Source of all values: a machine-learned model estimating the named method's output, not calculations or measurements. Some random noise has been added.

Entry for the 1NN complex of the Zr-on-Ti substitution with the Pd-on-Ti substitution in TiO2 (P42/mnm): ML-HSE06 pair binding energy (neutral charge states, negative if unbound) = 0.29 eV.
At the ML-HSE06 level, the neutral complex binding energy for an added Li atom on top of the layer adjacent to the P_Se substitutional defect in monolayer MoSe2 is 2.2 eV.
In the ML-HSE06 description of the nearest-neighbour configuration of an empty Ti lattice site and C on the Ti sublattice in anatase TiO2, the neutral-pair binding energy is 0.7 eV.
In ML-HSE06, the complex binding energy (sum of the two neutral formation energies minus that of the neutral pair) associated with interstitial Zr with Ta at an interstitial site as its nearest neighbour in zinc-blende ZnTe is 0.86 eV.
For a single Y atom replacing Si and an extra Co atom between lattice sites on neighbouring sites in ZrSiO4, we find the ML-HSE06 binding energy (drop in energy from two distant neutral defects to one neutral pair) to be about 6.1 eV.
The ML-HSE06 number for the defect-defect binding energy of a single Al interstitial immediately neighbouring substitutional Sb on the Sn site in rutile SnO2 (remark: all defects neutral) is -0.3 eV.
Question: For substitutional As on the Si site and a single F interstitial in adjacent positions in the 4H-SiC lattice, what is the binding energy (neutral pair relative to its separate neutral parts, positive if bound) in ML-HSE06? Answer: 3.3 eV.
For a pair of adjacent defects in fluorite CaF2 comprising the Se-on-F substitution and the Br-on-F substitution, ML-HSE06 gives the association energy (energy released on pairing, with all species neutral) as 0.63 eV.
With exchange and correlation described by ML-HSE06, the pairing energy (isolated neutral defects minus neutral pair, positive if bound) for substitutional Cl on the O site directly beside a vacant O site in MgO is 0.6 eV.
For the pair binding energy (neutral charge states, negative if unbound) for one Bi atom in place of a host Al atom immediately neighbouring the Se-on-N substitution in AlN, the ML-HSE06 value is about 0.1 eV.
The neutral binding energy (referenced to the two isolated neutral defects, positive if pairing is favoured) for rutile TiO2 containing the Ti monovacancy and the H_i defect as nearest neighbours, according to ML-HSE06, is 4.26 eV.
For a system consisting of the Sr_W substitutional defect as a nearest neighbour of one Nb atom in an interstitial position in WSe2 (P63/mmc) (remark: all defects neutral), the ML-HSE06 binding energy is 2.1 eV.
